Machine-learning estimates, not calculations

[ML-r2SCAN+rVV10] tetragonal Ta5Ge3(110) covered by tetragonal Ta5Si3(110): work of separation = 6.05 J/m^2
[ML-r2SCAN+rVV10] hexagonal LaZn5(0001) covered by tetragonal PaAs2(001): work of separation = 1.48 J/m^2
[ML-r2SCAN+rVV10] pyrite-type PtAs2(100) covered by trigonal Ti6O(0001) (remark: this method failed a lab check: work of separation): work of separation = 3.7 J/m^2
[ML-r2SCAN+rVV10] Pm-3m ScPt3(110) on Pnma Pt2Ge3(001): work of separation = 3.37 J/m^2
[ML-r2SCAN+rVV10] Pm-3m YPt3(111) on Fm-3m Al(111): work of separation = 3.53 J/m^2
[ML-r2SCAN+rVV10] F-43m NbRuSb(100) on F-43m ScPtSb(100): work of separation = 3.67 J/m^2
[ML-r2SCAN+rVV10] tetragonal TiAlN2(001) [rock salt (100)] covered by TaN(11-20) (P-6m2): work of separation = 3.72 J/m^2
[ML-r2SCAN+rVV10] hexagonal Sc2O2S(0001) covered by monoclinic HgCdO2(010): work of separation = 0.81 J/m^2
[ML-r2SCAN+rVV10] hexagonal LaCu2(0001) covered by orthorhombic HfSi(210): work of separation = 2.65 J/m^2
[ML-r2SCAN+rVV10] hexagonal Nb2GaC(0001) covered by cubic LaRu2(110): work of separation = 4.5 J/m^2
[ML-r2SCAN+rVV10] cubic LuS(100) covered by orthorhombic NiSi(001): work of separation = 1.95 J/m^2
[ML-r2SCAN+rVV10] chalcopyrite-type CuPN2(101) covered by tetragonal TaMoN(001) (remark: this method failed a lab check: work of separation): work of separation = 2.02 J/m^2
[ML-r2SCAN+rVV10] P-6m2 MoP(0001) on Pm-3m SrZrO3(100) (remark: this method failed a lab check: work of separation): work of separation = 2.45 J/m^2
[ML-r2SCAN+rVV10] orthorhombic IrGe(011) covered by cubic PdCu3(100): work of separation = 2.9 J/m^2
[ML-r2SCAN+rVV10] cubic SnTe(100) covered by hexagonal NiSb(10-11) (remark: this method failed a lab check: work of separation): work of separation = 1.42 J/m^2
[ML-r2SCAN+rVV10] R-3m RbHoS2(0001) on R-3m KDyS2(0001): work of separation = 1.28 J/m^2